# Predictions of a model fitted to DFT (not first-principles results)

Formula  Space group  Theory  Hole effective mass m$_{p}$* [m₀]
Al$_{6}$TlInSi$_{3}$O$_{17}$  Imm2, orthorhombic  ML-r2SCAN meta-GGA  8.4